Machine-learning estimates, not calculations

[estimated r2SCAN+rVV10] ZrRh3 (111)/Ti3Al (0001) junction: W_sep = 5.4 J/m²
[estimated r2SCAN+rVV10] Rb2Se (111)/CaSe (100) junction: W_sep = 0.22 J/m²
[estimated r2SCAN+rVV10] I41/amd YSi2(103) on R3m InGaZnO4(11-20) (remark: this method failed a lab check: work of separation): W_sep = 1.46 J/m²
[estimated r2SCAN+rVV10] CuAu (110)/TaC (100) junction: W_sep = 2.07 J/m²
[estimated r2SCAN+rVV10] Nb2GaC (0001)/KMgF3 (100) junction (remark: this method failed a lab check: work of separation): W_sep = 0.88 J/m²
[estimated r2SCAN+rVV10] YPd3 (100)/SrBi2Ta2O9 (100) junction (remark: this method failed a lab check: work of separation): W_sep = 2.69 J/m²
[estimated r2SCAN+rVV10] IrO2 (101)–Hf (0001) interface (remark: this method has passed no lab check, and failed one on pairs that react): W_sep = 6.34 J/m²
[estimated r2SCAN+rVV10] PtSe2 (0001)/MgPSe3 (0001) junction (remark: this method failed a lab check: work of separation): W_sep = 0.31 J/m²
[estimated r2SCAN+rVV10] hexagonal Co (10-11)/Ca4Sb2O (001) junction (remark: this method failed a lab check: work of separation): W_sep = 1.56 J/m²
[estimated r2SCAN+rVV10] Pt2Ge (10-11)/TmIn3 (110) junction: W_sep = 3.11 J/m²
[estimated r2SCAN+rVV10] Cu3Au(111) on CaMoO4(001) (scheelite structure) (remark: this method failed a lab check: a work of adhesion's change between two substrates): W_sep = 0.51 J/m²
[estimated r2SCAN+rVV10] CaO (100)/BiO2 (100) junction: W_sep = 0.54 J/m²
[estimated r2SCAN+rVV10] Ag2O3 (010)/Cu2ZnSnS4 (001) junction: W_sep = 2.1 J/m²
[estimated r2SCAN+rVV10] Fm-3m Au(100) on P63/mmc Ti(10-11): W_sep = 4.26 J/m²
[estimated r2SCAN+rVV10] B-ended W2B (001)–Ca (001) interface (remark: this method has passed no lab check, and failed one on pairs that react): W_sep = 2.44 J/m²
[estimated r2SCAN+rVV10] MgWO4 (110)/HfS3 (001) junction: W_sep = 0.34 J/m²